Surrogate-model predictions

ML-HSE06 predicts that the Ti-P pair (TiAl–PAl) in theta-Al₂O₃ has an E_bind for P_Al (q = +2) + Ti_Al (q = +1) ⇌ (P_Al–Ti_Al) (q = +3) (energy released on pairing) of -0.84 eV. estimated r²SCAN predicts that Cu diffusing interstitially in wurtzite GaN (2+ charge state) has a migration barrier of 0.83 eV. surrogate HSE06 predicts that the Be-N pair (Beᵢ–N_O) in monoclinic HfO₂ (space group P2₁/c) (remark: shallow levels aren't counted) has a (+1/-1) CTL above the VBM of 4.82 eV. ML-HSE06 predicts that N on O's site next to interstitial Cu in HfSiO4 (space group I41/amd) has an E_bind for N_O (q = -1) + Cuᵢ (q = +1) ⇌ (N_O–Cuᵢ) (q = 0) (energy released on pairing) of 1.21 eV. ML-predicted HSE06 predicts that the Na-Al pair (NaHf–AlZr) in HfZrO₄ (space group Pc) (chemically ordered alloy) (remark: shallow levels aren't counted) has a (-1/-2) CTL above the VBM of 1.36 eV. estimated HSE06 predicts that the Ge-Fe pair (GeAl–FeLa) in rhombohedral LaAlO₃ has an E_bind for E_F at midgap (energy released on pairing) of 0.25 eV. estimated HSE06 predicts that the vacancy-Te pair (VZr–TeO) in baddeleyite (ZrO₂) has an E_bind for neutral defects (energy released on pairing) of 5.85 eV. surrogate HSE06 predicts that the O-Ti pair (Oᵢ–Ti_C) in 4H-SiC has an E_bind for neutral defects (energy released on pairing) of 1.11 eV.